Rough figures, taken from calculations and perturbed at random

We ran approximate DFT (r2SCAN) on Br hopping between interstitial positions in bulk 2H-molybdenum disulphide in P63/mmc (charge state -1) (remark: r2SCAN's barrier changed by -0.31 eV from the smaller supercell to the larger, so it may not be converged in the cell's size) and found that its migration barrier (within the (0 0 1) plane) is 0.83 eV.
We ran approximate hybrid DFT (HSE06) on a La–Hf defect pair (La(Al)–Hf(Al)) in α-aluminum oxide in R-3c and found that its binding energy (positive if they attract) (Hf_Al(-1) + La_Al(0) → Hf_Al–La_Al(-1)) is 0.82 eV.
We ran approximate hybrid DFT (HSE06) on N hopping between interstitial positions in rutile stannic oxide in P42/mnm (charge state +3) and found that its migration barrier (along [0 0 1]) is 0.71 eV.
When a Ba–Ba defect pair (Ba(Hf)–Ba(Hf)) in monoclinic hafnia in P21/c is calculated with approximate hybrid DFT (HSE06) (remark: a lower state of Ba_Hf–Ba_Hf(+1) may be missing; the host may rearrange around Ba_Hf(+1); a lower state of Ba_Hf(+1) may be missing; the host may rearrange around Ba_Hf(0)), the binding energy (positive if they attract) (Ba_Hf(0) + Ba_Hf(+1) → Ba_Hf–Ba_Hf(+1)) is 2 eV.
We ran approximate DFT (r2SCAN) on Al hopping between interstitial positions in rutile germania in P42/mnm (charge state +3) and found that its migration barrier (along [0 0 1]) is 0.36 eV.
We ran approximate DFT (r2SCAN) on v(Zn)-mediated Na(Zn) diffusion in ZnTe (zinc telluride) (charge state -3) (remark: The guest and the vacancy have formal charges of one sign, so they may repel, and be kept together only by the definition; In r2SCAN a form with the empty site further from the guest, or the host further rearranged, lies up to 0.2 eV below the lowest compact form) and found that its migration barrier (in all three dimensions) is 0.74 eV.
We ran approximate hybrid DFT (HSE06) on N on O's site next to Sc on Mg's site in MgO in Fm-3m and found that its binding energy (positive if they attract) (N_O(-1) + Sc_Mg(+1) → N_O–Sc_Mg(0)) is 1.07 eV.
We ran approximate hybrid DFT (HSE06) on a H–Zn defect pair (H(i)–Zn(In)) in InP (indium(III) phosphide) and found that its binding energy (positive if they attract) (between neutral defects) is 2.95 eV.
When a vacancy–Ga defect pair (v(Sn)–Ga(Sn)) in α-stannous oxide in P4/nmm is calculated with approximate hybrid DFT (HSE06), the binding energy (positive if they attract) (between neutral defects) is 1.55 eV.
We ran approximate hybrid DFT (HSE06) on a F–Hf defect pair (F(i)–Hf(In)) in monoclinic InGaZnO4 (IGZO) in P2/m (alloy with ordered site occupancy) (remark: Hf_In–F_i can rearrange into a lower defect; F_i can rearrange into a lower defect) and found that its binding energy (positive if they attract) (Fermi level at the conduction band's bottom) is 0.39 eV.
When a Ti–La defect pair (Ti(Hf)–La(Hf)) in zircon-type hafnium orthosilicate is calculated with approximate hybrid DFT (HSE06), the transition level above valence band (+2/+1) is -0.27 eV.
When Re migration by the vacancy mechanism in Ta in Im-3m (bcc, on Ta's site, paired with a vacancy of Ta) is calculated with approximate DFT (r2SCAN), the migration barrier (in all three dimensions) is 1.88 eV.
We ran approximate hybrid DFT (HSE06) on La on Zr's site next to Y on Zr's site in monoclinic ZrO2 in P21/c and found that its binding energy (positive if they attract) (between neutral defects) is 1.07 eV.
When a vacancy–P defect pair (v(Se)–P(Se)) in 2H-tungsten diselenide is calculated with approximate hybrid DFT (HSE06), the binding energy (positive if they attract) (Fermi level at the valence band's top) is 0.53 eV.
We ran approximate hybrid DFT (HSE06) on Mg on Si's site next to a vacancy of O in alpha-quartz SiO2 in P3221 and found that its transition level below conduction band (0/-1) is 2.99 eV.
We ran approximate hybrid DFT (HSE06) on a P–As defect pair (P(Si)–As(Si)) in Si (silicon) and found that its binding energy (positive if they attract) (between neutral defects) is 0.46 eV.
When a N–Cl defect pair (N(O)–Cl(O)) in β-gallium(III) oxide is calculated with approximate hybrid DFT (HSE06), the binding energy (positive if they attract) (Cl_O(+1) + N_O(0) → Cl_O–N_O(+1)) is -0.03 eV.
When a Ta–Sr defect pair (Ta(Hf)–Sr(Hf)) in monoclinic ordered Hf0.5Zr0.5O2 in Pc (alloy with ordered site occupancy) is calculated with approximate hybrid DFT (HSE06), the transition level above valence band (-2/-3) is 5.25 eV.
When a vacancy–Mg defect pair (v(N)–Mg(Al)) in AlN (aluminum nitride) is calculated with approximate hybrid DFT (HSE06), the binding energy (positive if they attract) (between neutral defects) is 4.9 eV.
We ran approximate hybrid DFT (HSE06) on a Hf–Al defect pair (Hf(Y)–Al(Y)) in cubic yttria in Ia-3 and found that its transition level above valence band (+1/0) is 4.91 eV.
When As on Si's site next to P on Si's site in zinc-blende SiGe in F-43m (an ordered alloy) is calculated with approximate hybrid DFT (HSE06) (remark: As_Si–P_Si(+1) can rearrange into a lower defect; As_Si–P_Si can rearrange into a lower defect; P_Si(+1) can rearrange into a lower defect), the binding energy (positive if they attract) (between neutral defects) is -0.53 eV.
We ran approximate hybrid DFT (HSE06) on a defect pair of the H interstitial and substitutional vanadium on the Si site in 4H-silicon carbide and found that its transition level above valence band (+2/+1) is 0.55 eV.
When a C–Al defect pair (C(Ga)–Al(Ga)) in GaN (gallium(III) nitride) is calculated with approximate hybrid DFT (HSE06), the binding energy (positive if they attract) (between neutral defects) is 0.03 eV.
We ran approximate hybrid DFT (HSE06) on a H–O defect pair (H(i)–O(N)) in beta-silicon nitride (remark: the host may rearrange around O_N–H_i(0); the host may rearrange around O_N(0)) and found that its binding energy (positive if they attract) (between neutral defects) is 4.3 eV.
When Ta hopping between interstitial positions in rhombohedral LAO in R-3c (charge state +5) is calculated with approximate hybrid DFT (HSE06) (remark: In r2SCAN a form with the displaced host atom further from the guest, or the host further rearranged, lies up to 0.7 eV below the lowest compact form), the migration barrier (in all three dimensions) is 4.31 eV.
We ran approximate hybrid DFT (HSE06) on an Al–Al defect pair (Al(Si)–Al(Si)) in sinoite (disilicon dinitride oxide) and found that its binding energy (positive if they attract) (between neutral defects) is 0.27 eV.
When a Si–O defect pair (Si(B)–O(N)) in hexagonal boron nitride is calculated with approximate hybrid DFT (HSE06) (remark: O_N–Si_B(-2) may not be converged), the transition level above valence band (0/-2) is 5 eV.
When Mg hopping between interstitial positions in rutile titania in P42/mnm (charge state +2) is calculated with approximate DFT (r2SCAN), the migration barrier (along [0 0 1]) is 0.44 eV.
We ran approximate hybrid DFT (HSE06) on B on Ge's site next to N on Ge's site in diamond-cubic Ge in Fd-3m and found that its binding energy (positive if they attract) (between neutral defects) is 0.4 eV.
When Zr on In's site next to interstitial F in bixbyite In2O3 in Ia-3 is calculated with approximate hybrid DFT (HSE06) (remark: F_i can rearrange into a lower defect), the binding energy (positive if they attract) (between neutral defects) is 2.72 eV.
We ran approximate hybrid DFT (HSE06) on a F–Na defect pair (F(i)–Na(Ca)) in cubic CaF2 (calcium fluoride) in Fm-3m and found that its transition level above valence band (+1/0) is 0.18 eV.